Values estimated by a neural network for possibly hypothetical materials.

KRbF2 (C2, No. 5) / ML-r²SCAN+rVV10 / bulk modulus K: 31.7 GPa
VCrIn2O6 (C2/m, No. 12) / ML-r²SCAN+U+rVV10 / bulk modulus K: 193 GPa